Crystal & Space group & System & Functional & Result \\
\hline
KBaSnNbO6 & F-43m & at 300 K & ML-DFT-r2SCAN & isotopically pure lattice thermal conductivity 9.7 W/(m K) \\
TiTa7 & Immm & (103) surface & ML-DFT-r2SCAN & work function 4.02 eV \\
NiBiNaTeO$_{6}$ & P2$_{1}$ & - & ML-DFT-HSE06 & predicted band gap 4.03 eV \\
Cu$_{3}$GdSrF$_{14}$ & P6$_{3}$mc & - & ML-DFT-HSE06 & predicted band gap 3.48 eV \\